Estimates from a network trained on simulations (not first-principles results)

ML-r2SCAN+rVV10 with HSE06 band edges gives P6/mmm SrAg5(10-10) on F-43m BeS(110) (remark: this method failed a lab check) an electron barrier of 1.3 eV.
ML-r2SCAN+rVV10 with HSE06 band edges gives a film of Fm-3m aluminum(111) on R-3m RbTmS2(10-14) (remark: this method failed a lab check; 4f levels left out) an electron barrier of 0.8 eV.
ML-r2SCAN+rVV10 with HSE06 band edges gives a film of I4/mmm Mn2Au(110) on Fm-3m barium fluoride (111) (remark: this method failed a lab check) an electron barrier of 2.8 eV.
ML-r2SCAN+rVV10 with HSE06 band edges predicts that a film of I4/mmm diplatinum silicide (100) on C2/c tantalum pentoxide (110) (remark: this method failed a lab check) has an electron barrier of 1.8 eV.
ML-r2SCAN+rVV10 with HSE06 band edges gives a film of Im-3m tungsten(110) on P2_12_12_1 silver metasilicate (001) (remark: this method failed a lab check) an electron barrier of 0.4 eV.
ML-r2SCAN+rVV10 with HSE06 band edges predicts that a film of Fm-3m scandium monosulfide (100) on Cmcm Ca3VN3(001) (remark: this method failed a lab check) has an electron barrier of 0.5 eV.
ML-r2SCAN+rVV10 with HSE06 band edges predicts that a film of P6_3/mcm Nb5N6(0001) on Pnma TcP3(100) (remark: this method failed a lab check) has an electron barrier of 0.2 eV.
ML-r2SCAN+rVV10 with HSE06 band edges gives a film of Fd-3m dititanium carbide (111) on P3_221 silica(01-11) (remark: this method failed a lab check) an electron barrier of 2.3 eV.
ML-r2SCAN+rVV10 with HSE06 band edges predicts that a film of P6/mmm aluminum diboride (10-12) on I-42d silver gallium telluride (110) (remark: this method failed a lab check) has an electron barrier of 0.4 eV.
ML-r2SCAN+rVV10 with HSE06 band edges predicts that a film of I4_1md niobium phosphide (001) on I-42d silver gallium telluride (101) (remark: this method failed a lab check) has an electron barrier of 0.6 eV.
ML-r2SCAN+rVV10 with HSE06 band edges gives a film of P6/mmm aluminum diboride (10-11) on I4/mmm strontium peroxide (001) (remark: this method failed a lab check) an electron barrier of 3.1 eV.
ML-r2SCAN+rVV10 with HSE06 band edges gives a film of P-6m2 tantalum nitride (11-20) on Cc dicopper tin trisulfide (010) (remark: this method failed a lab check) an electron barrier of 0.0 eV.
ML-r2SCAN+rVV10 with HSE06 band edges predicts that a film of P-62m tantalum nitride (10-10) on F-43m zinc selenide (110) (remark: this method failed a lab check) has an electron barrier of 0.6 eV.
ML-r2SCAN+rVV10 with HSE06 band edges gives a film of I4/mcm pentatungsten trisilicide (100) on F-43m boron nitride (111)A, lattice match 2 (remark: this method failed a lab check) an electron barrier of 3.0 eV.
ML-r2SCAN+rVV10 with HSE06 band edges gives a film of P6_3/mmc Ti2GaC(10-10) on Fm-3m cadmium oxide (100) (remark: this method failed a lab check) an electron barrier of -1.0 eV.
ML-r2SCAN+rVV10 with HSE06 band edges gives a film of Cmcm niobium monoboride (010) on Cmc2_1 Zn2PN3(100) (remark: this method failed a lab check) an electron barrier of 1.7 eV.
ML-r2SCAN+rVV10 with HSE06 band edges gives a film of P-6m2 niobium nitride (10-10) on P2/c scandium tantalate (010) (remark: this method failed a lab check) an electron barrier of 2.6 eV.
ML-r2SCAN+rVV10 with HSE06 band edges gives P63/mmc Pm(0001) on I41/a SrWO4(101) (remark: this method failed a lab check; 4f levels left out) an electron barrier of 0.7 eV.
ML-r2SCAN+rVV10 with HSE06 band edges predicts that a film of Fm-3m gold(111) on P6_3/mmc BaAgP(11-20) (remark: this method failed a lab check) has an electron barrier of 0.5 eV.
ML-r2SCAN+rVV10 with HSE06 band edges gives R-3m HgIn(01-12) on Pnma Mg2SiO4(100) (remark: this method failed a lab check) an electron barrier of 3.2 eV.
ML-r2SCAN+rVV10 with HSE06 band edges gives a film of I4_1md niobium arsenide (001) on Fm-3m lithium iodide (100) (remark: this method failed a lab check) an electron barrier of 1.6 eV.
ML-r2SCAN+rVV10 with HSE06 band edges gives a film of Fd-3m YNi2(111) on F-43m aluminum antimonide (111)B, lattice match 3 (remark: this method failed a lab check) an electron barrier of 0.9 eV.
ML-r2SCAN+rVV10 with HSE06 band edges gives a film of P6_3/mmc ruthenium(0001) on Pnnm iron diphosphide (010) (remark: this method failed a lab check) an electron barrier of 0.3 eV.
ML-r2SCAN+rVV10 with HSE06 band edges predicts that a film of Fm-3m neodymium monoselenide (100) on P6_3mc aluminum nitride (10-10) (remark: this method failed a lab check; 4f levels left out) has an electron barrier of 2.2 eV.
ML-r2SCAN+rVV10 with HSE06 band edges predicts that a film of Fm-3m tantalum nitride (100) on I4/m barium calcium tungstate (101) (remark: this method failed a lab check) has an electron barrier of 0.5 eV.
ML-r2SCAN+rVV10 with HSE06 band edges gives a film of Pm-3m HoRh(110) on Pmn2_1 Te2SO7(010) (remark: this method failed a lab check; 4f levels left out) an electron barrier of 1.9 eV.
ML-r2SCAN+rVV10 with HSE06 band edges predicts that a film of Pm-3m MgAg(111) on C2/c yttrium oxytungstate (010) (remark: this method failed a lab check) has an electron barrier of 0.3 eV.
ML-r2SCAN+rVV10 with HSE06 band edges predicts that a film of P6_3/mmc Zr3Al3C5(0001) on P-3m1 tin diselenide (0001) (remark: this method failed a lab check) has an electron barrier of 0.2 eV.
ML-r2SCAN+rVV10 with HSE06 band edges gives Cmcm TiSi2(010) on R-3m B6P(0001), fit 3 (remark: this method failed a lab check) an electron barrier of 1.1 eV.
ML-r2SCAN+rVV10 with HSE06 band edges predicts that a film of Im-3m iron(100) on I4_1/amd BaCu2O2(101) (remark: this method failed a lab check) has an electron barrier of 0.5 eV.
ML-r2SCAN+rVV10 with HSE06 band edges gives a film of Pnma platinum silicide (011) on F-43m silicon carbide (110) (remark: this method failed a lab check) an electron barrier of 0.7 eV.
ML-r2SCAN+rVV10 with HSE06 band edges predicts that I4/mmm Y2BiO2(103) on P4/nmm WO3(001) (remark: this method failed a lab check) has an electron barrier of -0.8 eV.